Rough figures, taken from calculations and perturbed at random

formula & symmetry & case & theory & remark & result \\
\hline
polar orthorhombic HfO2 & - & complex of the O vacancy and a vacancy on the O sublattice at nearest-neighbour separation & approximate HSE06 & - & transition level for 0/-2 relative to the VBM 5.53 eV \\
alpha-quartz SiO2 & P3221 & vacancy of Si next to interstitial Li & approximate HSE06 & the host may rearrange around v_Si–Li_i(+1); the host may rearrange around v_Si–Li_i(0) & transition level above valence band (+1/0) 1.57 eV \\
GaN & - & +2 state of mobile interstitial Be, wurtzite & approximate r2SCAN & - & long-range migration barrier (within the (0 0 1) plane) 0.28 eV \\
β-Si3N4 & - & nearest-neighbour configuration of C on the N sublattice and Ti substituting for Si & approximate HSE06 & - & binding energy of the 0 complex -0.57 eV \\
wurtzite AlN & - & Y substituting for Al immediately neighbouring a vacant N site & approximate HSE06 & - & pair binding energy (Y_Al(0) + v_N(+1) → Y_Al–v_N(+1)) 0.81 eV \\
zinc-blende InP & - & C on P's site next to Mg on In's site & approximate HSE06 & the host may rearrange around C_P–Mg_In(+2) & energy lowering upon pairing, C_P(-1) + Mg_In(-1) + 4 h⁺ → C_P–Mg_In(+2) -0.18 eV \\
beta-Ga2O3 & - & substitutional S on the O sublattice paired with Sn at a Ga site & approximate HSE06 & - & +3/+1 thermodynamic level (from VBM) 1.64 eV \\
4H-SiC & - & Ga at a site normally held by Si as a nearest neighbour of one As atom in place of a host Si atom & approximate HSE06 & - & charge-neutral pair binding energy 3.11 eV \\
ZrO2 & P21/c & interstitial nitrogen diffusion, monoclinic, charge -3 & approximate HSE06 & The r2SCAN search in 96 sites also met a path whose top is at only about 1.2 eV & diffusion barrier (within the (1 0 0) plane) 2.34 eV \\
Al2O3 & R-3c & La_Al–V_Al pair in charge state -3, corundum & approximate HSE06 & The lowest form has the vacancy as far from the guest as the definition allows, so they may repel, and be kept together only by the definition & kinetic barrier to long-range diffusion (in all three dimensions) 2.67 eV \\
Si-I & - & 1NN complex of the Ga_Si substitutional defect with substitutional B on the Si site & approximate HSE06 & - & fixed-charge binding energy (q = -1) -0.49 eV \\
rutile TiO2 & - & V_O-V_Ti pair & approximate HSE06 & sensitive to the host's soft mode; the host may rearrange around v_O–v_Ti(+2); a lower state of v_O–v_Ti(+2) may be missing; the host may rearrange around v_O–v_Ti(+1) & transition level below conduction band (+2/+1) 3.31 eV \\